Surrogate-model predictions

Formula; Symmetry; Case; Theory; Result
beta-gallium sesquioxide; C2/m; complex formed by a sulfur-on-oxygen substitution and interstitial chromium; surrogate HSE06; binding energy of the complex (isolated defects minus complex) for S_O⁰ + Cr_i²⁺ -> (S_O-Cr_i)²⁺ 0.03 eV
A-type lanthanum sesquioxide; -; complex formed by a gallium-on-lanthanum substitution and a nitrogen-on-oxygen substitution; estimated HSE06; binding energy of the complex (isolated defects minus complex) for Ga_La⁰ + N_O⁴⁺ -> (Ga_La-N_O)⁴⁺ 1.44 eV
bixbyite diindium trioxide; -; complex formed by a zinc-on-indium substitution and interstitial chromium; surrogate HSE06; binding energy of the complex (isolated defects minus complex) for neutral pair from neutral constituents 2.85 eV
3C-carborundum; F-43m; complex formed by a nitrogen-on-silicon substitution and interstitial hydrogen; estimated HSE06; binding energy of the complex (isolated defects minus complex) for N_Si⁺ + H_i⁻ -> (N_Si-H_i)⁰ 2.03 eV
wurtzite ZnO; P63mc; B on Zn's site next to Br on O's site; ML-HSE06; binding energy of the complex (isolated defects minus complex) for B_Zn⁺ + Br_O⁺ -> (B_Zn-Br_O)²⁺ -0.16 eV
InGaZnO4; P2/m; Na on Zn's site next to Zn on Ga's site, an ordered alloy; estimated HSE06; binding energy of the complex (isolated defects minus complex) for Na_Zn⁻ + Zn_Ga⁰ -> (Na_Zn-Zn_Ga)⁻ 0.14 eV
monoclinic ordered Hf0.5Zr0.5O2; Pc; complex formed by a silver-on-hafnium substitution and interstitial fluorine, an ordered alloy; surrogate HSE06; binding energy of the complex (isolated defects minus complex) for neutral pair from neutral constituents 1.33 eV
BN; F-43m; Ga on B's site next to Li on B's site; ML-estimated HSE06; binding energy of the complex (isolated defects minus complex) for neutral pair from neutral constituents 0.51 eV
monoclinic hafnium(IV) oxide; P2_1/c; complex formed by a silver-on-hafnium substitution and a magnesium-on-hafnium substitution; ML-predicted HSE06; binding energy of the complex (isolated defects minus complex) for Ag_Hf⁰ + Mg_Hf⁺ -> (Ag_Hf-Mg_Hf)⁺ 0.86 eV
hexagonal gallium mononitride; -; complex formed by a hafnium-on-gallium substitution and a magnesium-on-gallium substitution; ML-estimated HSE06; binding energy of the complex (isolated defects minus complex) for Hf_Ga⁺ + Mg_Ga⁻ -> (Hf_Ga-Mg_Ga)⁰ 0.54 eV
rhombohedral perovskite lanthanum aluminium oxide; -; complex formed by an indium-on-lanthanum substitution and a strontium-on-aluminum substitution; ML-predicted HSE06; binding energy of the complex (isolated defects minus complex) for In_La⁰ + Sr_Al⁺ -> (In_La-Sr_Al)⁺ 0.85 eV
cubic indium monophosphide; F-43m; complex formed by a nitrogen-on-phosphorus substitution and a titanium-on-indium substitution; ML-predicted HSE06; binding energy of the complex (isolated defects minus complex) for N_P⁰ + Ti_In⁺ -> (N_P-Ti_In)⁺ -0.09 eV
beta-trisilicon tetranitride; -; complex formed by a gallium-on-nitrogen substitution and a titanium-on-silicon substitution; ML-estimated HSE06; binding energy of the complex (isolated defects minus complex) for Fermi energy at the valence band edge 1.65 eV
rocksalt magnesium monoxide; -; complex formed by a titanium-on-magnesium substitution and interstitial manganese; ML-HSE06; binding energy of the complex (isolated defects minus complex) for Ti_Mg²⁺ + Mn_i²⁺ -> (Ti_Mg-Mn_i)⁴⁺ -1.49 eV
wurtzite aluminium nitride; -; complex formed by a lanthanum-on-aluminum substitution and a vacant nitrogen site; ML-estimated HSE06; binding energy of the complex (isolated defects minus complex) for La_Al⁰ + Va_N²⁺ -> (La_Al-Va_N)²⁺ 1.95 eV
cubic yttrium sesquioxide; -; complex formed by a calcium-on-yttrium substitution and a zinc-on-yttrium substitution; ML-HSE06; binding energy of the complex (isolated defects minus complex) for Ca_Y⁻ + Zn_Y³⁻ -> (Ca_Y-Zn_Y)⁴⁻ -0.62 eV
alpha-aluminum(III) oxide; R-3c; complex formed by an yttrium-on-aluminum substitution and interstitial iron; ML-predicted HSE06; binding energy of the complex (isolated defects minus complex) for Fermi energy at the valence band edge -0.12 eV
2H-tungsten(IV) selenide; -; complex formed by interstitial beryllium and interstitial potassium; estimated HSE06; binding energy of the complex (isolated defects minus complex) for Fermi energy at the conduction band edge 0.24 eV
ceria (ceric oxide); Fm-3m; complex formed by a gallium-on-cerium substitution and a magnesium-on-cerium substitution; ML-HSE06; binding energy of the complex (isolated defects minus complex) for Ga_Ce⁰ + Mg_Ce⁰ -> (Ga_Ce-Mg_Ce)⁰ 1.04 eV
cubic red copper oxide (Cu2O); Pn-3m; complex formed by an arsenic-on-oxygen substitution and a fluorine-on-oxygen substitution; estimated HSE06; binding energy of the complex (isolated defects minus complex) for As_O⁻ + F_O⁺ -> (As_O-F_O)⁰ 0.53 eV
2H-MoS2; P63/mmc; F on S's site next to interstitial vanadium (V, which isn't a vacancy); ML-estimated HSE06; binding energy of the complex (isolated defects minus complex) for F_S⁰ + vanadium_i⁺ -> (F_S-vanadium_i)⁺ 0.93 eV
ZB gallium monoarsenide; -; complex formed by an arsenic-on-gallium antisite defect and a vacant gallium site; surrogate HSE06; binding energy of the complex (isolated defects minus complex) for As_Ga²⁺ + Va_Ga²⁻ -> (As_Ga-Va_Ga)⁰ 1.36 eV
cubic gallium monophosphide; -; complex formed by a carbon-on-phosphorus substitution and a phosphorus interstitial; ML-predicted HSE06; binding energy of the complex (isolated defects minus complex) for C_P⁻ + P_i²⁺ -> (C_P-P_i)⁺ 1.59 eV
2H-tungsten(IV) sulfide; P6_3/mmc; complex formed by a molybdenum-on-tungsten substitution and a zirconium-on-tungsten substitution; ML-predicted HSE06; binding energy of the complex (isolated defects minus complex) for neutral pair from neutral constituents -0.1 eV